# Output of a DFT surrogate for known or invented materials (not simulated directly)

With ML-r2SCAN+U, we obtain for monoclinic Ag4 Ni3 O10 Sb2 (C2/m, No. 12) (T = 300 K) a frequency at which the normalised accumulated lattice thermal conductivity reaches 50% of 58 cm⁻¹.
With ML-r2SCAN meta-GGA, we obtain for tetragonal Cu1 Dy1 Tl1 (P4/nmm, No. 129) a longitudinal sound velocity of 3.3 km s⁻¹.
Calculations on tetragonal Be3 O4 Zn1 (P4/mmm, No. 123) with ML-r2SCAN meta-GGA yield an averaged LO-phonon energy ELO of 96 meV.
Calculations on interstitial H in HfMn2Zn8Se12 (P-4) with ML-r2SCAN+rVV10 with HSE06 band edges (remark: further charges may be stable) yield a (0/-) thermodynamic transition level below the conduction band edge of 1.0 eV.
Calculations on triclinic Be2 Cd7 Cs8 Mg6 Te19 (P1, No. 1) with ML-r2SCAN+rVV10 shifted to the HSE06 gap yield a birefringence at 589 nm of 0.05.
Calculations on triclinic Hf1 O16 Ti7 (P1, No. 1) with ML-r2SCANh yield a mass density of 5.1 g cm⁻³.
With ML-r2SCAN meta-GGA, we obtain for tetragonal N5 Sc1 Y4 (I4/mmm, No. 139) a negative ratio of transverse to axial strain of 0.20.
Calculations on Al3Sc(111) on BN(110) (zinc blende structure) with ML-r2SCAN+rVV10 yield a film–substrate separation of 2.0 Å.
With ML-r2SCAN meta-GGA, we obtain for rhombohedral Ac3 Ge1 Hg1 Mg2 Po1 S9 (R3̄, No. 148) a birefringence Δn of 0.08.
With ML-r2SCAN+rVV10, we obtain for monoclinic Al1 La1 Se3 (Pm, No. 6) (T = 300 K) a median lifetime of the phonons responsible for heat conduction of 7 ps.
With ML-r2SCAN meta-GGA, we obtain for monoclinic B3 Ge2 Mn10 Nb1 Sc4 (Pm, No. 6) an average interband contribution to Im(ε) in the 800–2500 nm range of 35.
Calculations on tetragonal In5 Mg1 Ni8 Rh1 Ta1 (P4/mmm, No. 123) with ML-r2SCAN meta-GGA yield a T_Debye of 308 K.
Calculations on rhombohedral Fe2 Zn3 (R3̄m, No. 166) with ML-r2SCAN meta-GGA yield an ε″(633 nm) of 20.
With ML-r2SCAN+rVV10, we obtain for Cu2H35C22Se8S5N (P21) an elastic modulus c13 of 9 GPa.
Calculations on tetragonal Al1 In1 O7 Ru1 Zr1 (P4/mmm, No. 123) with ML-HSE06 hybrid DFT yield a magnetic energy difference ΔE = E_other − EFM (lowest-energy other order) of -22 meV per magnetic atom.
Calculations on monoclinic Cs6 Li6 P6 Rb2 Se19 (Cm, No. 8) with ML-r2SCAN+rVV10 yield a bandgap pressure coefficient αP of -26 meV/GPa.
With ML-r2SCAN shifted to the HSE06 gap + SOC, we obtain for rhombohedral Bi1 Br6 Na2 Tl1 (R3, No. 146) a photon energy at which the direct absorption coefficient reaches 1 μm⁻¹ of 2.7 eV.
Calculations on O4F4IN3 (Cmce) with ML-r2SCAN+rVV10 shifted to the HSE06 gap yield an Abbe number Vd of 19.
Calculations on tetragonal Ga1 In4 Ni1 Rh8 (P4/mmm, No. 123) with ML-r2SCAN meta-GGA yield a slope of ln(magnetic moment) vs. ln(volume) of 0.9.
With ML-r2SCAN meta-GGA, we obtain for tetragonal As1 Ba1 F1 Mg1 (P4/nmm, No. 129) (T = 300 K) a lattice contribution to the thermal conductivity of 5 W m-1 K-1.
With ML-r2SCAN meta-GGA, we obtain for the (010) face of orthorhombic H2 K1 Mo1 N1 O3 (Pbcm, No. 57) an E − E_VBM of occupied surface states of 0.21 eV.
Calculations on orthorhombic Ga10 In2 Sc3 Zr5 (Cmmm, No. 65) with ML-r2SCAN meta-GGA yield an ε″ (interband, 2 eV) of 22.
Calculations on tetragonal Ca1 N2 Ti1 (I4̄2d, No. 122) with ML-r2SCAN shifted to the HSE06 gap yield a η_max of an ideal 0.5 μm thick solar cell (direct transitions only) of 1 %.
Calculations on tetragonal Ca1 Cu1 Fe1 Si2 (I4̄m2, No. 119) with ML-r2SCAN meta-GGA yield a smallest principal value of unscreened ħω_p of 2.7 eV.
Calculations on Y2Ir3Al5 (Ibam) with ML-r2SCAN meta-GGA yield an elastic modulus c12 of 106 GPa.
Calculations on WLu2O6 (C2/c) (at 300 K) with ML-r2SCAN+rVV10 yield a percentage contribution of four-phonon processes to the scattering of heat-carrying phonons of 5.8.
Calculations on tetragonal Cd2 O1 Te1 (P4̄m2, No. 115) with ML-r2SCAN+rVV10 yield a widest phononic band gap of 89 cm⁻¹.
Calculations on K2Mo(PO4)2 (P-3) with ML-r2SCAN meta-GGA yield a hole eff. mass (ab plane) of 6 m₀.
Calculations on YMg6Si2 (P4/mmm) with ML-r2SCAN meta-GGA yield an ε″ (interband, 5 eV) of 3.2.
Calculations on orthorhombic K7 La1 Nb1 Rb7 Se25 U7 (Cmcm, No. 63) with ML-r2SCAN+rVV10 shifted to the HSE06 gap yield a birefringence at 589 nm of 0.4.
With ML-r2SCAN+rVV10, we obtain for a film of Pt(111) on Sc-terminated aluminium diboride-structured ScB₂(112̄1) (remark: this method failed a lab check) a work of adhesion (lesser of the work of separation and twice the metal surface energy) of 4.0 J/m².
Calculations on C5H8FPO2 (P212121) with ML-r2SCAN+rVV10 shifted to the HSE06 gap yield an estimated offset of the absorption onset above the band gap of 0.08 eV.